Estimates for ideal, clean interfaces

Formula	Functional	Remark	Ideal work of separation [J/m^2]
Fm-3m Rh2P(111) on Pnma SrY2O4(001)	ML-r²SCAN+rVV10	this method failed a lab check: work of separation	1.16
magnesium(0001)/beryllium oxide (11−20) interface	ML-r²SCAN+rVV10	this method failed a lab check: a work of adhesion's change between two substrates	0.29
P42/mnm dititanium nitride (110) with a Fm-3m lead(111) overlayer	ML-r²SCAN+rVV10	-	2.72
I4/mcm ditantalum boride (101) with a Fm-3m iridium(100) overlayer	ML-r²SCAN+rVV10	-	6.26
Pmn21 tantalum iridium telluride (001) with a Fm-3m gold(110) overlayer	ML-r²SCAN+rVV10	-	0.96
Fm-3m LaMg3(100) with a Fm-3m scandium monoselenide (100) overlayer	ML-r²SCAN+rVV10	-	1.08
Amm2 BaTiO3(100) on Pnma Sb2Se3(101)	ML-r²SCAN+rVV10	-	0.49
P-4m2 Ga2AsP(112) [zincblende (110)] with a Fd-3m silicon(110) overlayer	ML-r²SCAN+rVV10	-	2.63
R-3m Bi2Te2Se(0001) with a Cmcm SrSn(010) overlayer	ML-r²SCAN+rVV10	this method failed a lab check: work of separation	0.73
chromium(110)/strontium molybdate(IV) (110) interface	ML-r²SCAN+rVV10	this method has passed no lab check, and failed one on pairs that react	2.84
Pnma gadolinium aluminate (100) with a P63/mmc zirconium(10-10) overlayer	ML-r²SCAN+rVV10	this method failed a lab check: work of separation	2.44
Fm-3m SnF3(111) with a P42/mnm dititanium nitride (210) overlayer	ML-r²SCAN+rVV10	this method failed a lab check: work of separation	3.19